In place of calculations or measurements, all entries below give a machine-learned model's estimate of what the named method would yield. Some random noise has been added.

For Al substituting for Ge at the plane of contact between Ca₅Ge₃ and Ge(001) (remark: an idealized interface), the ML-predicted r2SCAN segregation energy (final minus initial energy as the dopant leaves the semiconductor interior for the best interface site) is about -1.1 eV.
Here the interfacial segregation energy for Nb at an interstitial site at the interface that Si(110) forms with PdGa₅ (remark: an idealized interface) is given by ML-predicted r2SCAN as -2.11 eV.
With exchange and correlation described by ML-predicted r2SCAN, the segregation energy (minimum dopant energy over interface sites minus its energy within the semiconductor) for an interface between a-SrO and SiGe(001) containing one Cu atom in an interstitial position (remark: an idealized interface; a learned potential made the glass) is -0.78 eV.
The predicted bulk-to-interface segregation energy for an interstitial Zn atom at the interface of SiGe(110) with an overlayer of HfN (remark: an idealized interface), using ML-predicted r2SCAN, is about -2.23 eV.
For one C atom in place of a host Si atom where Nb₆C₅ (relaxed from COD 1536531) meets Si(111) (remark: an idealized interface), ML-predicted r2SCAN gives the bulk-to-interface transfer energy (dopant energy at the best interface site minus that in the semiconductor) as -1.21 eV.
ML-predicted r2SCAN predicts the interface segregation energy for the ZrSi/Si(110) heterointerface hosting a single Sn atom replacing Si (remark: an idealized interface) to be about -0.15 eV.
The value we adopt for the ML-predicted r2SCAN segregation energy per dopant atom of an extra Au atom between lattice sites in the interfacial region of Rh₂Si (Co2Si type)/Si(111) (remark: an idealized interface) is -2.4 eV.
